None of the values below was calculated or measured; each is a machine-learned estimate of what the named method would yield. Some random noise has been added.

With the estimated r²SCAN functional, the relaxed separation energy per unit area for Au (111) on Si-terminated La$_{2}$SiO$_{5}$ (010) (X1 oxyorthosilicate structure) with Al at an areal density of 13.7 nm^-2 trapped beneath the film (remark: not checked against measurements) works out to 0.52 J m⁻².
The estimated HSE data give the binding energy of the complex (neutral pair from neutral constituents, positive = bound) for the Ag-Bi pair (AgSi–BiSi) in diamond cubic Si (Fd-3m, #227) as about 1.4 eV.
The estimated r²SCAN+rVV10 prediction for the relaxed work of adhesion of the Mo (110)/SrO-terminated SrTiO$_{3}$ (001) (cubic perovskite structure) junction incorporating 8.2 atoms of H per square nanometre (remark: this method failed a lab check: a work of adhesion's change between two substrates) is 0.9 J m⁻².
At the estimated r²SCAN level, the relaxed work of adhesion for the Bi (0001)/WO$_{3}$ ($\bar{1}$01) (monoclinic tungsten trioxide structure) interface with 9.7e14 atoms/cm² of Zr (remark: not checked against measurements) is about 1.2 J m⁻².
The predicted best-site segregation energy (interface minus semiconductor interior) for the C_Si substitutional defect at the interface between RhSi and SiGe (100) (remark: an idealized interface), using estimated r²SCAN, is -1.4 eV.
Within estimated HSE, the association energy (neutral defects, positive = bound) for substitutional vanadium on the Ti site complexed with Mo in an interstitial position in tetragonal strontium titanium oxide comes to about 0.9 eV.
For a system consisting of the LaB$_{6}$/Si (111) heterointerface hosting Zn occupying one Si site (remark: an idealized interface), the estimated r²SCAN segregation energy (energy change on moving the dopant from inside the semiconductor to its most stable interface site) is -1.4 eV.
Within the estimated HSE approximation, the association energy (positive means attraction) for neutral pair from neutral constituents for Ge on Zn's site next to interstitial Co in zinc-blende ZnSe (F-43m) takes the value 1.4 eV.
In the case of Znᵢ–Niᵢ in cubic Sc₂O₃ (Ia3̄, No. 206), the E_b (neutral pair from neutral constituents, energy released on pairing) from estimated HSE is 1.0 eV.
The estimated HSE number for the defect-defect binding energy of F at a site normally held by Se directly beside the F-on-Se substitution in WSe$_{2}$ monolayer (remark: all defects neutral) is 1.2 eV.
The estimated r²SCAN result for the work of separation (relaxed, with the impurity staying on whichever surface gives the lower energy) of the Pt (111)/SnO$_{2}$ (101) (rutile structure) stack with 6.4e14 atoms/cm² of C between the layers (remark: not checked against measurements) is 1.5 J m⁻².
Turning to Fe at an interstitial site trapped by a complex of one vacancy and one Ga on adjoining lattice sites in diamond-cubic Ge (remark: all defects neutral), the estimated HSE interstitial-to-cluster binding energy amounts to 3.50 eV.
Estimated segregation energy per atom (most stable interface position minus a position inside the semiconductor) for substitutional B on the Si site at the interface of Lu (hcp) on SiGe (110) (remark: an idealized interface) (estimated r²SCAN): -0.7 eV.
What does estimated HSE give for the pair binding energy for neutral defects (isolated defects minus complex) of Bi on Si's site next to interstitial Mo in diamond cubic Si (Fd-3m)? 0.3 eV.
